A fitted model's guesses for possibly hypothetical materials

formula & space group & functional & birefringence \\
\hline
Se$_{2}$MoO$_{7}$ & Pmn2$_{1}$ & ML-HSE & 0.191 \\
RhHfLa$_2$O$_6$ & P2$_1$/c, #14 & ML-PBEsol+U & 0.064 \\
Mg3Sc2Te6 & R3 & ML-HSE & 0.051 \\
PbSn3O5 & P21 & ML-r²SCAN, of the electrons alone, at long wavelengths & 0.083 \\
Y2Cr3O12 & Cmc21 & ML-HSE & 0.062 \\
Na$_{4}$Co$_{4}$SbPt$_{3}$O$_{16}$ & P2$_{1}$/m & ML-r²SCAN+U and HSE06 & 0.513 \\
ZnSn$_{5}$(PO$_{4}$)$_{6}$ & R3 & ML-HSE & 0.024 \\
TiAsYO$_{4}$ & Imma & ML-HSE & 0.252 \\
UGa2O6 & C2/c & ML-HSE & 0.106 \\
Cu$_{5}$AuF$_{4}$ & Cm & ML-r²SCAN & 0.596 \\
Er$_{2}$GeO$_{4}$Se & Pbcm & ML-r²SCAN & 0.050 \\
Mg$_{5}$Te$_{4}$Se & I$\bar{4}$m2 & ML-r²SCAN and r²SCAN+rVV10 & 0.004 \\
Ta$_{2}$O$_{2}$(S$_{2}$O$_{5}$)(SO$_{3}$)$_{2}$ & Pc & ML-HSE & 0.143 \\
RbTiOF3 & P21/c & ML-r²SCANh, of the electrons alone, at long wavelengths & 0.244 \\
Cs$_{2}$SO$_{3}$ & P$\bar{3}$m1 & ML-HSE & 0.025 \\
Mg$_{14}$MnVO$_{16}$ & P4/mmm & ML-HSE & 0.013 \\
Co$_{3}$MnO$_{4}$ & P$\bar{4}$3m & ML-HSE & 0.000 \\
AgCSeO$_{6}$ & P1 & ML-HSE & 0.750 \\
Ac$_{3}$Hf$_{3}$Ti$_{2}$F$_{25}$ & C2 & ML-r²SCAN & 0.025 \\
Tl$_{2}$MoF$_{5}$ & Pnma & ML-HSE & 0.042 \\
Nd$_{3}$Ti$_{4}$O$_{12}$ & Pnma & ML-HSE & 0.247 \\
SrMnCd$_{4}$Cl$_{12}$ & I$\bar{4}$2d & ML-HSE & 0.015 \\
Ti$_{2}$Zn$_{2}$SbAs$_{3}$Se$_{12}$ & I4/mmm & ML-HSE & 0.520 \\
GdZr6WO16 & I422 & ML-r²SCAN, of the electrons alone, at long wavelengths & 0.031 \\
BaSi(AsO4)2 & P4/mmm & ML-HSE & 0.027 \\
Zn$_{2}$SeS & P3m1 & ML-HSE & 0.016 \\
Cs2ThO3 & Cmcm & ML-r²SCAN and r²SCAN+rVV10 & 0.082 \\
KVO$_{2}$(SO$_{4}$) & P2$_{1}$2$_{1}$2$_{1}$ & ML-HSE & 0.220 \\
alpha-gallium(III) fluoride & - & ML-HSE & 0.008 \\
Hf$_{2}$Mg$_{3}$Zr$_{6}$Ge$_{3}$O$_{25}$ & Cm & ML-r²SCAN & 0.079 \\
Y$_{2}$Ni$_{2}$B$_{7}$SbO$_{17}$ & Aem2 & ML-r²SCAN+U and HSE06 & 0.050 \\
RbB$_{12}$H$_{12}$ & P31c & ML-r²SCAN & 0.006 \\